Estimates, from a fitted model

# ML-estimated direct gap [eV]; ML-estimated enthalpy of formation [eV/atom]; ML-estimated band gap [eV]; ML-estimated volume per atom [Å³]; ML-estimated static dielectric constant
Ge1 In6 S10 = 2.49 -0.67 2.1 23 17
HgTbCuSe3 = 1.43 -1.01 1.4 24 18
Ag1 Cr1 Se3 Sr1 (space group Cmcm) = 1.29 -1.07 0.9 23 15
Cu3 O1 Se4 (space group Pmn2₁) = 0.73 -0.19 0.8 18.8 13
sodium metazirconate = 5.64 -2.88 5.6 12.6 14
Eu1 P1 Rb1 Se4 = 1.55 -1.19 1.9 30 9
Bi2 Ni1 O4 = 2.53 -1.27 2.5 14.7 20
Al₁.₅₅Ga₀.₄₅O₃ = 7.37 -3.21 7.3 9.2 10